Predictions of a model fitted to DFT for possibly hypothetical materials.

With ML-r2SCAN shifted to the HSE06 gap, we obtain for CaCdO2 (#11) an E_onset (direct absorption, α = 10/μm) of 4.11 eV.
With ML-r2SCAN, we obtain for Al5Zn2In2Ag2Pt12 (I4/mmm) a maximum plasma frequency of 6.68 eV.